Machine-learning estimates, not calculations

Calculations on the vanadium interstitial complexed with the K interstitial in diamond cubic Si with ML-estimated HSE06 yield an association energy (positive = bound) for neutral defects of 0.5 eV.